compound, space group, case, theory, result
KRhO2, R-3m, temperature: 300, ML-r2SCAN meta-GGA, "lattice contribution to the thermal conductivity at 300 K (directional average, single isotope per element, r2SCAN + BTE) 31.0 W/(m K)"
NaYSe2, "R-3m, #166", -, ML-r2SCAN meta-GGA, "lattice contribution to the thermal conductivity at 300 K (directional average, single isotope per element, r2SCAN + BTE) 4.0 W/(m K)"
Rb2Gd2ThCl13, "I4/mmm, #139", calculated at 300 K, ML-r²SCAN+rVV10, phonon thermal conductivity of the isotopically pure crystal 0.53 W/(m K)
ordered GaTe0.5S0.5, "Pnnm, #58", -, ML-r²SCAN+rVV10, "lattice contribution to the thermal conductivity at 300 K (directional average, single isotope per element, r2SCAN + BTE) 7.4 W/(m K)"
RbAgHfSe3, "P2_1/m, #11", -, ML-r²SCAN+rVV10, "lattice contribution to the thermal conductivity at 300 K (directional average, single isotope per element, r2SCAN + BTE) 1.13 W/(m K)"
Mg4SiB2Sb2W2O18, P21/c, at 300 K, ML-r2SCAN meta-GGA, phonon thermal conductivity of the isotopically pure crystal 2.79 W/(m K)
Na2CN2, "I4/mmm, #139", -, ML-r2SCAN meta-GGA, "lattice contribution to the thermal conductivity at 300 K (directional average, single isotope per element, r2SCAN + BTE) 6.7 W/(m K)"
ZnBe2S3, "R3m, #160", -, ML-r²SCAN+rVV10, "lattice contribution to the thermal conductivity at 300 K (directional average, single isotope per element, r2SCAN + BTE) 29.8 W/(m K)"